Machine-learning estimates, not calculations

[ML-HSE06 hybrid DFT] 2H-WS₂ (P6₃/mmc), defect pair of a tin substitutional on tungsten and a chlorine substitutional on sulfur: binding energy (positive if they attract) (Cl_S(+1) + Sn_W(-1) → Cl_S–Sn_W(0)) = 0.92 eV
[ML-HSE06 hybrid DFT] 2H-MoS₂ (P6₃/mmc), defect pair of a tungsten substitutional on molybdenum and an aluminum substitutional on molybdenum: binding energy (positive if they attract) (Fermi level at the conduction band's bottom) = -0.17 eV
[estimated HSE06 hybrid DFT] HfSiO₄ (I4₁/amd), defect pair of a tantalum substitutional on silicon and a boron substitutional on hafnium: binding energy (positive if they attract) (B_Hf(-3) + Ta_Si(-1) → B_Hf–Ta_Si(-4)) = 1.25 eV
[ML-estimated HSE06 hybrid DFT] zinc-blende GaAs (F4̄3m), defect pair of a gallium monovacancy and a lanthanum substitutional on gallium: binding energy (positive if they attract) (La_Ga(0) + v_Ga(0) → La_Ga–v_Ga(0)) = 0.66 eV
[ML-HSE06 hybrid DFT] zincite (ZnO), defect pair of an oxygen monovacancy and a hafnium substitutional on zinc: binding energy (positive if they attract) (Hf_Zn(+2) + v_O(0) → Hf_Zn–v_O(+2)) = -0.36 eV
[surrogate HSE06 hybrid DFT] quartz (SiO₂) (P3₂21), defect pair of an oxygen monovacancy and a calcium substitutional on silicon: binding energy (positive if they attract) (Ca_Si(-1) + v_O(+2) → Ca_Si–v_O(+1)) = 5.05 eV
[ML-estimated HSE06 hybrid DFT] 2H-WSe2 (P63/mmc), Cu on W's site next to interstitial Fe: binding energy (positive if they attract) (between neutral defects) = 2.57 eV
[ML-estimated HSE06 hybrid DFT] alpha-quartz GeO₂ (P3₁21), defect pair of a hydrogen interstitial and an indium substitutional on germanium: binding energy (positive if they attract) (In_Ge(-1) + H_i(+1) → In_Ge–H_i(0)) = 1.25 eV
[ML-estimated HSE06 hybrid DFT] sinoite (Si₂N₂O), defect pair of a nitrogen monovacancy and a rhenium substitutional on silicon: binding energy (positive if they attract) (Re_Si(-1) + v_N(-1) → Re_Si–v_N(-2)) = 1.97 eV
[ML-HSE06 hybrid DFT] monoclinic HfO2 (P21/c), Al on Hf's site next to Cu on Hf's site: binding energy (positive if they attract) (Fermi level at mid-gap) = 0.18 eV
[ML-predicted HSE06 hybrid DFT] hexagonal La₂O₃, defect pair of the oxygen self-interstitial and an indium substitutional on lanthanum: binding energy (positive if they attract) (In_La(0) + O_i(-2) → In_La–O_i(-2)) = 0.53 eV
[estimated HSE06 hybrid DFT] monoclinic ZrO₂ (P2₁/c), defect pair of a carbon interstitial and a calcium substitutional on zirconium: binding energy (positive if they attract) (Fermi level at the host's own trapped hole's level) = 0.28 eV
[ML-predicted HSE06 hybrid DFT] w-AlN, defect pair of a nickel interstitial and a titanium substitutional on aluminum: binding energy (positive if they attract) (between neutral defects) = 0.56 eV
[ML-HSE06 hybrid DFT] beta-Si3N4 (P63/m), Ba on Si's site next to P on Si's site: binding energy (positive if they attract) (between neutral defects) = 4.38 eV
[estimated HSE06 hybrid DFT] ZnGaInO₄ (P2/m), defect pair of a beryllium substitutional on indium and an aluminum substitutional on zinc, chemically ordered alloy: binding energy (positive if they attract) (between neutral defects) = 2.6 eV
[ML-HSE06 hybrid DFT] 4H-SiC (P6₃mc), defect pair of a lanthanum substitutional on silicon and a beryllium substitutional on silicon: binding energy (positive if they attract) (between neutral defects) = 1.89 eV